Approximate values from a learned model:

tetragonal YMgNb4Co4 in P4/mbm, No. 127 by ML-r2SCAN meta-GGA → K0 131 GPa
Cd4Te7 in C2/m by ML-r²SCAN+rVV10 → K0 36 GPa
monoclinic BiZn7O3F13 in P2, No. 3 by ML-r²SCAN+rVV10 → K0 119 GPa
orthorhombic Fe5Pt3Sn2 in Pmm2, No. 25 by ML-r2SCAN meta-GGA → K0 163 GPa
trigonal K5Pd7Ba5Te19 in P3m1, No. 156 by ML-r²SCAN+rVV10 → K0 32 GPa
tetragonal KBeN in P4/nmm, No. 129 by ML-r²SCAN+rVV10 → K0 52 GPa
NaTc2W3N5 in Pm by ML-r2SCAN meta-GGA → K0 267 GPa
monoclinic Sr3Au3Zn8 in C2/m, No. 12 by ML-DFT (PBEsol) → K0 63 GPa
monoclinic YAs2 in P21/c, No. 14 by ML-r²SCAN+rVV10 → K0 81 GPa
Mn6RuCo in P4/mmm by ML-r2SCAN meta-GGA → K0 124 GPa
tetragonal Zr2GaSiAsTe in P4/nmm, No. 129 by ML-r2SCAN meta-GGA → K0 80 GPa
Ca6Zn12InNi21 in P4/mmm by ML-DFT (PBEsol) → K0 112 GPa
cubic CaSn3Se4 in Pm-3m, No. 221 by ML-r²SCAN+rVV10 → K0 55 GPa
Ta5V5Ga6 in Pm by ML-r2SCAN meta-GGA → K0 171 GPa
monoclinic Ga2CuNi2Au4 in C2/m, No. 12 by ML-r2SCAN meta-GGA → K0 149 GPa
BeB2O4 in P21/c by ML-r2SCAN meta-GGA → K0 208 GPa
cubic Ir7Co in Im-3m, No. 229 by ML-r2SCAN meta-GGA → K0 348 GPa
BaNb2AlBiC in P-6m2 by ML-r2SCAN meta-GGA → K0 83 GPa
rhombohedral Si8Ag3As18Pd3 in R3, No. 146 by ML-r2SCAN meta-GGA → K0 77 GPa
orthorhombic RbAlH2 in Cmcm, No. 63 by ML-r²SCAN+rVV10 → K0 18 GPa
hexagonal Gd3Co7Pt2 in P63/mmc, No. 194 by ML-r2SCAN meta-GGA → K0 134 GPa
tetragonal MgZrV2Ge2 in I4mm, No. 107 by ML-DFT (PBEsol) → K0 122 GPa
tetragonal NaMg4P3 in P4/mmm, No. 123 by ML-r²SCAN+rVV10 → K0 44 GPa
K2HAsO4·6H2O in Cc by ML-r2SCAN meta-GGA → K0 27 GPa
orthorhombic GeHg2O4 in Pbam, No. 55 by ML-r2SCAN meta-GGA → K0 137 GPa
rhombohedral YScI6 in R3, No. 146 by ML-r²SCAN+rVV10 → K0 13 GPa
orthorhombic YRh4ZnAl2 in Cmcm, No. 63 by ML-r2SCAN meta-GGA → K0 162 GPa
monoclinic Hf2Ni4Mn3 in C2/m, No. 12 by ML-r2SCAN meta-GGA → K0 143 GPa
orthorhombic Ta4C2S in Cmcm, No. 63 by ML-r2SCAN meta-GGA → K0 248 GPa
Mg5TiPtS5O8 in C2/m by ML-r2SCAN meta-GGA → K0 100 GPa
rhombohedral MnSc3S6 in R3, No. 146 by ML-r2SCAN meta-GGA → K0 80 GPa
La4Ge2Te3Pt3 in Pba2 by ML-r2SCAN meta-GGA → K0 76 GPa